Surrogate-model predictions

ML-predicted r²SCAN+rVV10 gives R-3 Mo3Te4(01-12) on Pm-3m TmAu(110) a work of separation of 1.66 J/m².
ML-predicted r²SCAN+rVV10 gives the Zn₂SnO₄(100) [spinel (110)]/SiC(110) [F-43m] interface a work of separation of 2.92 J/m².
ML-predicted r²SCAN+rVV10 predicts that the LaGa₂(10-12)/Os(0001) interface has a work of separation of 3.25 J/m².
ML-predicted r²SCAN+rVV10 gives the RuAl(100)/AlF₃(01-12) interface (remark: this method failed a lab check: work of separation) a work of separation of 0.56 J/m².
ML-predicted r²SCAN+rVV10 gives the NbC(001)–Ce(111) interface (remark: this method has passed no lab check, and failed one on pairs that react) a work of separation of 2.5 J/m².
ML-predicted r²SCAN+rVV10 gives Pm-3m ScAl3(110) on Pm-3n Mo3Ga(110) a work of separation of 4.54 J/m².
ML-predicted r²SCAN+rVV10 predicts that the YSe(100)/hexagonal MoS₂(0001) interface (remark: this method failed a lab check: work of separation) has a work of separation of 0.9 J/m².
ML-predicted r²SCAN+rVV10 gives W(110) on BaWO4(001) (scheelite structure) (remark: this method failed a lab check: a work of adhesion's change between two substrates) a work of separation of 1.2 J/m².
ML-predicted r²SCAN+rVV10 gives the RbH(110)/SrH₂(001) interface a work of separation of 0.47 J/m².
ML-predicted r²SCAN+rVV10 predicts that the Zn(0001)/CaSe(100) interface (remark: this method failed a lab check: work of separation) has a work of separation of 0.62 J/m².
ML-predicted r²SCAN+rVV10 gives the ThSe(100)/Ac(110) interface a work of separation of 0.96 J/m².
ML-predicted r²SCAN+rVV10 predicts that Pm-3m CsAu(110) on P-3m1 La2O3(0001) has a work of separation of 0.46 J/m².